Predictions of a model fitted to DFT for real and hypothetical materials (not simulated directly)

MnCo6Ir (space group P4/mmm) / ML-DFT (r2SCAN) / plasmonic quality −ε1/ε2 at 633 nm: 0.26